TiNMoGa (space group F$\bar{4}$3m, no. 216) by ML-r²SCAN -> reflectance (550 nm) 53.3 %